Approximate values from a learned model for real and hypothetical materials (not calculations)

Q: What does ML-r²SCAN give for GdAu2 [I4/mmm]?
A: The permittivity at 633 nm (ε1) is 2.

Q: What does ML-r²SCAN give for Ca3Cu2Ag4 [C2/m]?
A: The permittivity at 633 nm (ε1) is -10.

Q: What does ML-r²SCAN give for Pr5Ni3Ga2 [I212121]?
A: The permittivity at 633 nm (ε1) is -2.

Task: estimate the ML-r²SCAN result for Zr5Fe [P4/mmm].
Answer: permittivity at 633 nm (ε1) -4

Q: What does ML-r²SCAN give for Mg2Al3Au3 [I4/mmm]?
A: The permittivity at 633 nm (ε1) is -17.

Q: What does ML-r²SCAN give for UY2N [Pmma]?
A: The permittivity at 633 nm (ε1) is -1.

Q: What does ML-r²SCAN give for Zr10Al6N [P-31m]?
A: The permittivity at 633 nm (ε1) is 2.

Task: estimate the ML-r²SCAN result for HGe2Mo [P4/mmm].
Answer: permittivity at 633 nm (ε1) 10

Task: estimate the ML-r²SCAN result for Sc2Ir5Ge [Pbam].
Answer: permittivity at 633 nm (ε1) 13

Task: estimate the ML-r²SCAN result for La10Y4RhN5 [P63/mmc].
Answer: permittivity at 633 nm (ε1) -3

Task: estimate the ML-r²SCAN result for BaPdAgP [P4/nmm].
Answer: permittivity at 633 nm (ε1) 0

Q: What does ML-r²SCAN give for Ni5Al3Ge2 [Cmcm]?
A: The permittivity at 633 nm (ε1) is -1.

Q: What does ML-r²SCAN give for Zr6RhAu5 [C2/m]?
A: The permittivity at 633 nm (ε1) is -6.

Q: What does ML-r²SCAN give for Sc2Cu2Ga [Cmmm]?
A: The permittivity at 633 nm (ε1) is -3.

Task: estimate the ML-r²SCAN result for Ti2WFe [P4/mmm].
Answer: permittivity at 633 nm (ε1) -1

Task: estimate the ML-r²SCAN result for Ti2WF [P4/mmm].
Answer: permittivity at 633 nm (ε1) 1